ML estimates (not calculations):

With ML-r²SCAN with HSE06 band edges, we obtain for Hf2Si in contact with AlGaAs2(110) (remark: this method failed a lab check) an n-type Schottky barrier of 0.71 eV.

With ML-HSE06, we obtain for a Nb atom occupying a Zr lattice site (Nb_Zr) in ZrCa2O4 (Pbam, #55) (remark: further charges may be stable) an acceptor level (0/−) above E_v of 5.13 eV.